Values estimated by a neural network for materials that may not exist:

ML-HSE run on Au2Sr4BaO8 [I4/mmm], Li dopant on a Sr site (remark: further charges may be stable) finished: (0/−) thermodynamic transition level above the valence band edge = 0.4 eV
ML-r²SCAN+rVV10 run on Cu(001)–rock salt-structured VC(110) interface (remark: this method failed a lab check) finished: W_sep = 3.6 J/m2
ML-r²SCAN+rVV10 with HSE06 band edges run on Fm-3m HfO2(111) on I-42d CuInSe2(101) finished: valence band offset Ev(HfO2) − Ev(CuInSe2) = -2.8 eV
ML-r²SCAN run on Sc3Tl5 [Cmcm] finished: formation energy per atom = -0.3 eV atom⁻¹
an ML model of a dielectric-dependent hybrid + spin-orbit coupling run on Sr0.5Pb0.5GeO3/AgSbO3 on Ba0.5Pb0.5TiO3(001) (remark: this method failed a lab check) finished: valence band offset Ev(Sr0.5Pb0.5GeO3) − Ev(AgSbO3) = 0.2 eV
ML-r²SCAN run on amorphous HfO2 with a Ta3Zr overlayer (remark: a learned potential made the glass) finished: ideal work of separation with unrelaxed surfaces = 3.4 J/m2
ML-r²SCAN run on GaAgAu2 [P1] finished: formation energy per atom = -0.1 eV atom⁻¹
ML-r²SCAN+U and HSE06 run on Ni2ZnCaS4O16 [P-3] finished: static dielectric constant κ = 8
ML-r²SCAN run on amorphous Ta60Bi25Sc15 oxide (remark: a learned potential made the glass) finished: static dielectric constant = 22
ML-PBEsol + spin-orbit coupling run on FMoN [P4/nmm] finished: intrinsic resistivity at 300 K = 28 micro-ohm cm
ML-r²SCAN+rVV10 run on amorphous zinc oxynitride (N/(N+O) = 0.95) (remark: a learned potential made the glass) finished: material density = 5.4 g/cm³
ML-r²SCAN run on Co20V3B6 [Fm-3m] finished: shear modulus of elasticity = 123 GPa